Machine-learning estimates, not calculations

| Compound | Theory | Remark | Result |
|---|---|---|---|
| CsPbF<sub>3</sub> (100) (Pm-3m)/Cs<sub>2</sub>PbCl<sub>6</sub> (100) (Fm-3m) junction | estimated r²SCAN+rVV10 | - | ideal work of separation (W<sub>sep</sub>) 0.28 J m⁻² |
| Ag (111) (Fm-3m)/LaCuO<sub>3</sub> (11-20) (R-3c) junction | estimated r²SCAN+rVV10 | - | ideal work of separation (W<sub>sep</sub>) 1.62 J m⁻² |
| PrB<sub>6</sub> (111) (Pm-3m)/Li (111) (Im-3m) junction | estimated r²SCAN+rVV10 | - | ideal work of separation (W<sub>sep</sub>) 1.56 J m⁻² |
| Cr<sub>5</sub>B<sub>3</sub> (001) (I4/mcm)/MgCu<sub>2</sub> (100) (Fd-3m) junction | estimated r²SCAN+rVV10 | - | ideal work of separation (W<sub>sep</sub>) 3.83 J m⁻² |
| Pm-3m TlBr(110) on I-42d CaGeN2(001) | estimated r²SCAN+rVV10 | - | ideal work of separation (W<sub>sep</sub>) 0.93 J m⁻² |
| LiB<sub>3</sub>O<sub>5</sub> (100) (Pna2<sub>1</sub>)/ZnAl<sub>2</sub>S<sub>4</sub> (110) (Fd-3m) junction | estimated r²SCAN+rVV10 | - | ideal work of separation (W<sub>sep</sub>) 1.18 J m⁻² |
| interface between Pt (111) and NbN (001) | estimated r²SCAN+rVV10 | this method has passed no lab check, and failed one on pairs that react | separation work 3.5 J m⁻² |
| Mo<sub>3</sub>Si (110) (Pm-3n)/CaCrO<sub>4</sub> (101) (I4<sub>1</sub>/amd) junction | estimated r²SCAN+rVV10 | this method failed a lab check: work of separation | ideal work of separation (W<sub>sep</sub>) 2.27 J m⁻² |
| Nb(110) on W2C(101) (ζ-Fe2N structure) | estimated r²SCAN+rVV10 | this method has passed no lab check, and failed one on pairs that react | separation work 4.74 J m⁻² |
| NbTe<sub>4</sub> (100) (P4/mcc)/Y<sub>2</sub>Ge<sub>2</sub>O<sub>7</sub> (001) (P4<sub>3</sub>2<sub>1</sub>2) junction | estimated r²SCAN+rVV10 | this method failed a lab check: work of separation | ideal work of separation (W<sub>sep</sub>) 0.48 J m⁻² |
| P2/c InNbO4(110) on Ia-3 Dy2O3(110) | estimated r²SCAN+rVV10 | - | ideal work of separation (W<sub>sep</sub>) 2.81 J m⁻² |
| Pm-3m PdCu3(110) on Pnma ScAlO3(001) | estimated r²SCAN+rVV10 | this method failed a lab check: work of separation | ideal work of separation (W<sub>sep</sub>) 1.57 J m⁻² |